Surrogate-model predictions

{"compound": "cubic cobalt aluminide (110)/D8m pentatungsten trisilicide (110)", "method": "ML-r²SCAN+rVV10", "work per unit area to separate the interface into two free surfaces [J/m²]": 4.18}
{"compound": "hexagonal titanium(10-11)/rhombohedral NaHoS2(10-14)", "method": "ML-r²SCAN+rVV10", "remark": "this method failed a lab check: work of separation", "work per unit area to separate the interface into two free surfaces [J/m²]": 1.84}
{"compound": "Fm-3m Co2MnGa(111) on P63/mmc Mg(10-10)", "method": "ML-r²SCAN+rVV10", "work per unit area to separate the interface into two free surfaces [J/m²]": 2.97}
{"compound": "NaCl-type PaAs(100)/orthorhombic Sr2SnS4(100)", "method": "ML-r²SCAN+rVV10", "remark": "this method failed a lab check: work of separation", "work per unit area to separate the interface into two free surfaces [J/m²]": 1.01}
{"compound": "CsCl-type ErMg(110)/cubic lanthanum aluminate (110)", "method": "ML-r²SCAN+rVV10", "remark": "this method failed a lab check: work of separation", "work per unit area to separate the interface into two free surfaces [J/m²]": 2.47}
{"compound": "Cmcm HfSi2(021) on Imma BaAg2(011)", "method": "ML-r²SCAN+rVV10", "work per unit area to separate the interface into two free surfaces [J/m²]": 1.5}
{"compound": "tetragonal SrGa4(101)/cubic PtSn2(111)", "method": "ML-r²SCAN+rVV10", "work per unit area to separate the interface into two free surfaces [J/m²]": 1.29}
{"compound": "CrB-type tantalum monoboride (010)/cubic Sr3SnO(100)", "method": "ML-r²SCAN+rVV10", "work per unit area to separate the interface into two free surfaces [J/m²]": 2.2}